{"compound": "AlAs0.625Sb0.375/In0.0625Al0.6875Ga0.25As0.0625P0.75Sb0.1875 on Zn0.4375Cd0.5625S(001)", "method": "ML-HSE06 + spin-orbit coupling", "remark": "this method failed a lab check", "electron barrier from AlAs0.625Sb0.375 into In0.0625Al0.6875Ga0.25As0.0625P0.75Sb0.1875 [eV]": 0.0}